- Re2P on BAs(110): ML-r²SCAN with HSE06 band edges (remark: this method failed a lab check) hole Schottky barrier 0.4 eV
- WRh3/β-Ga2O3(010) interface: ML-r²SCAN with HSE06 band edges (remark: this method failed a lab check) hole Schottky barrier 3.3 eV
- CoZn13/CdTe(110) interface: ML-r²SCAN with HSE06 band edges (remark: this method failed a lab check) hole Schottky barrier 1.1 eV
- MgRh/GaN(000-1) interface: ML-r²SCAN with HSE06 band edges (remark: this method failed a lab check) hole Schottky barrier 1.7 eV
- Zr2Pd on GaAs(110): ML-r²SCAN with HSE06 band edges (remark: this method failed a lab check) hole Schottky barrier 0.8 eV
- Ni3Si/AlGaN2(0001) interface: ML-r²SCAN with HSE06 band edges (remark: this method failed a lab check) hole Schottky barrier 2.1 eV
- FeCo2Si/Si(100) interface, with interfacial As: ML-r²SCAN with HSE06 band edges (remark: this method failed a lab check) hole Schottky barrier 0.7 eV
- Ta3B4/SiGe(110) interface: ML-r²SCAN with HSE06 band edges (remark: this method failed a lab check) hole Schottky barrier 0.4 eV
- ZrGa on 3C-SiC(110): ML-r²SCAN with HSE06 band edges (remark: this method failed a lab check) hole Schottky barrier 1.7 eV
- Nb3Te/6H-SiC(000-1) interface: ML-r²SCAN with HSE06 band edges (remark: this method failed a lab check) hole Schottky barrier 1.7 eV
- Sc5Si3/H-terminated diamond(110) interface: ML-r²SCAN with HSE06 band edges (remark: this method failed a lab check) hole Schottky barrier 0.7 eV
- Hf5Si3/3C-SiC(100) interface: ML-r²SCAN with HSE06 band edges (remark: this method failed a lab check) hole Schottky barrier 1.8 eV
- NbRh/ZnTe(110) interface: ML-r²SCAN with HSE06 band edges (remark: this method failed a lab check) hole Schottky barrier 0.9 eV
- Ti3Sb/SiGe(110) interface: ML-r²SCAN with HSE06 band edges (remark: this method failed a lab check) hole Schottky barrier 0.5 eV
- ReSi on SiGe(001): ML-r²SCAN with HSE06 band edges (remark: this method failed a lab check) hole Schottky barrier 0.3 eV
- Cr3Si on Ga2AsSb(001): ML-r²SCAN with HSE06 band edges (remark: this method failed a lab check) hole Schottky barrier 0.2 eV
- Hf2Au/In2AsP(110) interface: ML-r²SCAN with HSE06 band edges (remark: this method failed a lab check) hole Schottky barrier 0.9 eV
- LaPt2 on BAs(110): ML-r²SCAN with HSE06 band edges (remark: this method failed a lab check) hole Schottky barrier 0.3 eV
- TiIr/O-terminated diamond(110) interface: ML-r²SCAN with HSE06 band edges (remark: this method failed a lab check) hole Schottky barrier 2.1 eV
- HfIr3/4H-SiC(0001) interface: ML-r²SCAN with HSE06 band edges (remark: this method failed a lab check) hole Schottky barrier 1.6 eV
- Mo3Os/6H-SiC(000-1) interface: ML-r²SCAN with HSE06 band edges (remark: this method failed a lab check) hole Schottky barrier 1.7 eV
- PtTe2 on GaN(10-10): ML-r²SCAN with HSE06 band edges (remark: this method failed a lab check) hole Schottky barrier 2.0 eV
- Ti3Sb/ZnO(0001) interface: ML-r²SCAN with HSE06 band edges (remark: this method failed a lab check) hole Schottky barrier 3.2 eV
- Pt3Pb/InAlP2(001) interface: ML-r²SCAN with HSE06 band edges (remark: this method failed a lab check) hole Schottky barrier 1.0 eV